Output of a DFT surrogate (not calculations)

At the ML-HSE06 on a learned potential's paths level, Br migration by the vacancy mechanism in Nd5NbFeSe2Br3O14 [Fddd] (charge: -1, path: the easiest) shows an activation energy for migration of 1.25 eV.

At the ML-r2SCAN on a learned potential's paths level, In migration by the interstitial mechanism in GaInP2 [P-4m2] (charge: 3, path: the easiest) shows an activation energy for migration of 0.83 eV.

According to ML-r2SCAN on a learned potential's paths, Cu vacancy diffusion in Cu₂HgZnS₄ (copper mercury zinc sulfide) [I4̄2m] (ion charge: 1, path: the easiest) has an activation energy for migration of 0.92 eV.

According to ML-r2SCAN on a learned potential's paths, Yᵢ migration in YGaGe (yttrium gallium germanide) [P6₃/mmc] (path: the easiest) has an activation energy for migration of 1.09 eV.